ML-estimated formation enthalpy (Co2TiB): -0.52 eV atom⁻¹
SnH6CBr3N3? ML-estimated band gap is 4.20 eV.